Surrogate-model predictions

Formula & Functional & Work per unit area to separate the interface into two free surfaces [J m-2] \\
\hline
Pbcn CaNb2O6(100) on Pnma YScO3(001) & ML-predicted r²SCAN+rVV10 & 1 \\